Learned estimates of DFT results (not calculations)

Within ML-r2SCAN, VNi2Zn2 [Cmmm] is found to have a resistivity times mean free path along best axis of 8.7 ×10⁻¹⁶ Ω m².
Within ML-r2SCAN, Hf4ZrIn [C2/m] is found to have a colour CIELAB (L*) of 79.2.
ScTiHf [Pnma] was studied in ML-r2SCAN, where its absorption of a small sphere in water (700 to 1350 nm) equals 4.67 μm²/μm³.
Within ML-r2SCAN, Ba2AlMgN3 [Cm] is found to have a volume of 17.6 Å³/atom.
Within ML-r²SCAN shifted to the HSE06 gap, KBa5GaN3F5 [Pnma] is found to have a birefringence at long wavelengths of 0.120.
Within ML-r2SCAN, TaSiNi2 [I4/mmm] is found to have a density of 10.9 g/cm³.
Ba3CdO4 [I4/mmm] was studied in ML-HSE06, where its estimated band gap with spin-orbit coupling equals 2.09 eV.
Within ML-r2SCAN, Fe2Co3Pd2 [Cm] is found to have a states at the Fermi level of 0.616 per eV per atom.
Within ML-r2SCAN, Sc5SnSe4 [I4/m] is found to have an elastic constant (C66) of 46.3 GPa.
Rb3TaO4 [I4/mmm] was studied in ML-r2SCAN, where its elastic constant (C11) equals 75 GPa.
CoB2MoAsRh2 [Cmm2] was studied in ML-r2SCAN, where its mean interband ε2 from 800 to 2500 nm equals 38.5.
Y18Zn15Fe3CuAg3 [C2] was studied in ML-r2SCAN, where its elastic constant (C44) equals 37.2 GPa.